Surrogate-model predictions

Formula, Space group, Case, Functional, Result
monoclinic HfO2, P21/c, Al on Hf's site next to interstitial Ni, ML-estimated HSE06 hybrid DFT, pairing energy for (Al_Hf-Ni_i)^1- formed from Al_Hf^1- + Ni_i^0 (positive if bound) 0.86 eV
baddeleyite (zirconia), -, defect pair of yttrium at the zirconium position and a lithium interstitial defect, estimated HSE06 hybrid DFT, pairing energy for neutral pair from neutral constituents (positive if bound) 4.88 eV
alpha-alumina, R-3c, defect pair of an aluminum vacancy and a copper interstitial defect, estimated HSE06 hybrid DFT, pairing energy for (V_Al-Cu_i)^1- formed from V_Al^3- + Cu_i^2+ (positive if bound) 4.11 eV
HfSiO4, I41/amd, Ti on Hf's site next to Zr on Si's site, ML-estimated HSE06 hybrid DFT, pairing energy for (Ti_Hf-Zr_Si)^1+ formed from Ti_Hf^0 + Zr_Si^1+ (positive if bound) 0.45 eV
wurtzite gallium nitride, -, defect pair of scandium at the gallium position and a nickel interstitial defect, ML-estimated HSE06 hybrid DFT, pairing energy for neutral pair from neutral constituents (positive if bound) 0.27 eV
diamond-cubic germanium, -, defect pair of a substitutional bismuth impurity and an oxygen interstitial defect, estimated HSE06 hybrid DFT, pairing energy for (Bi_Ge-O_i)^1+ formed from Bi_Ge^1+ + O_i^0 (positive if bound) 0.01 eV
bixbyite indium oxide, -, defect pair of fluorine at the oxygen position and phosphorus at the oxygen position, ML-HSE06 hybrid DFT, pairing energy for (F_O-P_O)^0 formed from F_O^1+ + P_O^1- (positive if bound) 0.65 eV
beta-Ga2O3, C2/m, Si on Ga's site next to interstitial Ni, surrogate HSE06 hybrid DFT, pairing energy for (Si_Ga-Ni_i)^1+ formed from Si_Ga^1+ + Ni_i^0 (positive if bound) 0.02 eV
cubic boron nitride, -, defect pair of calcium at the boron position and zirconium at the boron position, ML-HSE06 hybrid DFT, pairing energy for (Ca_B-Zr_B)^2+ formed from Ca_B^1+ + Zr_B^1+ (positive if bound) 0.6 eV
zinc blende gallium arsenide, F-43m, defect pair of an arsenic antisite on the gallium site and indium at the gallium position, ML-estimated HSE06 hybrid DFT, pairing energy for (As_Ga-In_Ga)^1+ formed from As_Ga^1+ + In_Ga^0 (positive if bound) 0.03 eV
zinc blende ZnS, F-43m, defect pair of phosphorus at the zinc position and a hydrogen interstitial defect, ML-estimated HSE06 hybrid DFT, pairing energy for (P_Zn-H_i)^0 formed from P_Zn^1+ + H_i^1- (positive if bound) 1.65 eV
InGaZnO4 (IGZO), P2/m, "defect pair of tungsten at the indium position and tungsten at the indium position, atomically ordered alloy", ML-predicted HSE06 hybrid DFT, pairing energy for neutral pair from neutral constituents (positive if bound) -0.06 eV